Surrogate-model predictions

Zr$_2$Ni(110) with a Rh(100) overlayer; ML-predicted r2SCAN+rVV10; work of separation W$_{sep}$: 5.62 J/m²